Surrogate-model predictions for materials that may not exist (not simulated directly):

[ML-r²SCAN+rVV10] amorphous Sb69B17Mg14 oxynitride with 48% N (remark: a learned potential made the glass): volumetric mass density = 5.21 g/cm^3
[ML-r²SCAN+rVV10] amorphous silicon sodium zirconium oxide (Na/(Si+Na+Zr) = 0.33, Zr/(Si+Na+Zr) = 0.12) (remark: a learned potential made the glass): volumetric mass density = 2.71 g/cm^3
[ML-r²SCAN] Ni-Ti-Nb metallic glass (28 at.% Ti and 15 at.% Nb, balance Ni) (remark: a learned potential made the glass): volumetric mass density = 7.60 g/cm^3
[ML-r²SCAN] Co-Fe-Cu-B metallic glass (31 at.% Fe, 14 at.% Cu and 6 at.% B, balance Co) (remark: a learned potential made the glass): volumetric mass density = 8.32 g/cm^3
[ML-r²SCAN+rVV10] amorphous Nb53Ba47 oxynitride with 29% N (remark: a learned potential made the glass): volumetric mass density = 5.10 g/cm^3
[ML-r²SCAN+rVV10] amorphous Sn81Ga19 oxide (remark: a learned potential made the glass): volumetric mass density = 6.41 g/cm^3
[ML-r²SCAN+rVV10] amorphous Mg46Al29Si16Hf9 oxide (remark: a learned potential made the glass): volumetric mass density = 3.75 g/cm^3
[ML-r²SCAN] Fe-Ga-B metallic glass (14 at.% Ga and 10 at.% B, balance Fe) (remark: a learned potential made the glass): volumetric mass density = 7.53 g/cm^3
[ML-r²SCAN] Co-B-Ta metallic glass (19 at.% B and 9 at.% Ta, balance Co) (remark: a learned potential made the glass): volumetric mass density = 9.74 g/cm^3
[ML-r²SCAN+rVV10] amorphous aluminum zirconium lanthanum titanium oxide (Zr/(Al+Zr+La+Ti) = 0.21, La/(Al+Zr+La+Ti) = 0.17, Ti/(Al+Zr+La+Ti) = 0.15) (remark: a learned potential made the glass): volumetric mass density = 4.49 g/cm^3
[ML-r²SCAN+rVV10] amorphous tantalum zirconium gallium oxide (Ta0.86Zr0.1Ga0.04O2.41) (remark: a learned potential made the glass): volumetric mass density = 7.26 g/cm^3
[ML-r²SCAN+rVV10] a-ZnON (52.7 at.% Zn, 36.4 at.% O and 10.9 at.% N) (remark: a learned potential made the glass): volumetric mass density = 5.39 g/cm^3
[ML-r²SCAN+rVV10] amorphous Sc78Ti14Al8 oxide (remark: a learned potential made the glass): volumetric mass density = 3.84 g/cm^3
[ML-r²SCAN+rVV10] a-SiBGeON (19.8 at.% Si, 9.2 at.% B, 9.2 at.% Ge, 42.1 at.% O and 19.8 at.% N) (remark: a learned potential made the glass): volumetric mass density = 2.83 g/cm^3
[ML-r²SCAN+rVV10] a-SiHfBON (24.2 at.% Si, 8.4 at.% Hf, 4 at.% B, 47.5 at.% O and 15.8 at.% N) (remark: a learned potential made the glass): volumetric mass density = 4.03 g/cm^3
[ML-r²SCAN+rVV10] amorphous As7Te57S36 (remark: a learned potential made the glass): volumetric mass density = 4.68 g/cm^3
[ML-r²SCAN+rVV10] a-YNaON (32.4 at.% Y, 20.7 at.% Na, 22.5 at.% O and 24.4 at.% N) (remark: a learned potential made the glass): volumetric mass density = 4.20 g/cm^3
[ML-r²SCAN+rVV10] amorphous hafnium silicon lanthanum oxide (Hf0.77Si0.13La0.1O1.95) (remark: a learned potential made the glass): volumetric mass density = 8.22 g/cm^3
[ML-r²SCAN+rVV10] amorphous titanium niobium aluminum oxide (Nb/(Ti+Nb+Al) = 0.21, Al/(Ti+Nb+Al) = 0.05) (remark: a learned potential made the glass): volumetric mass density = 4.08 g/cm^3
[ML-r²SCAN+rVV10] a-S-Ni-Te (20 at.% Ni and 3 at.% Te, balance S) (remark: a learned potential made the glass): volumetric mass density = 2.85 g/cm^3
[ML-r²SCAN+rVV10] amorphous Al71Co19Si10 oxide (remark: a learned potential made the glass): volumetric mass density = 3.46 g/cm^3
[ML-r²SCAN+rVV10] amorphous silicon tantalum gallium boron oxide (Ta/(Si+Ta+Ga+B) = 0.34, Ga/(Si+Ta+Ga+B) = 0.2, B/(Si+Ta+Ga+B) = 0.08) (remark: a learned potential made the glass): volumetric mass density = 4.56 g/cm^3
[ML-r²SCAN+rVV10] amorphous silicon aluminum calcium oxide (Al/(Si+Al+Ca) = 0.28, Ca/(Si+Al+Ca) = 0.27) (remark: a learned potential made the glass): volumetric mass density = 2.70 g/cm^3
[ML-r²SCAN+rVV10] a-Hf-Ti-O (cation ratio Hf:Ti = 98:2) (remark: a learned potential made the glass): volumetric mass density = 9.44 g/cm^3
[ML-r²SCAN+rVV10] amorphous tantalum silicon oxide (Ta0.81Si0.19O2.405) (remark: a learned potential made the glass): volumetric mass density = 6.49 g/cm^3
[ML-r²SCAN+rVV10] amorphous titanium bismuth niobium oxide (Ti0.87Bi0.08Nb0.05O1.985) (remark: a learned potential made the glass): volumetric mass density = 4.49 g/cm^3
[ML-r²SCAN] amorphous Zr70Ni30 (remark: a learned potential made the glass): volumetric mass density = 7.05 g/cm^3
[ML-r²SCAN+rVV10] a-BSiMgHfON (13 at.% B, 12.6 at.% Si, 11.7 at.% Mg, 6.1 at.% Hf, 32.8 at.% O and 23.8 at.% N) (remark: a learned potential made the glass): volumetric mass density = 3.88 g/cm^3
[ML-r²SCAN+rVV10] amorphous Al10Se72Sb18 (remark: a learned potential made the glass): volumetric mass density = 4.63 g/cm^3
[ML-r²SCAN+rVV10] amorphous Si53Hf36Al11 oxynitride with 48% N (remark: a learned potential made the glass): volumetric mass density = 5.61 g/cm^3
[ML-r²SCAN+rVV10] amorphous lead tin aluminum oxide (Pb/(Pb+Sn+Al) = 0.34, Al/(Pb+Sn+Al) = 0.31) (remark: a learned potential made the glass): volumetric mass density = 6.35 g/cm^3
[ML-r²SCAN+rVV10] a-Te-Hf-Se (29 at.% Hf and 24 at.% Se, balance Te) (remark: a learned potential made the glass): volumetric mass density = 7.19 g/cm^3